Formula & Symmetry & Theory & Plasma energy [eV] \\
\hline
GdInSi & Pnma & ML-r2SCAN & 2.3 \\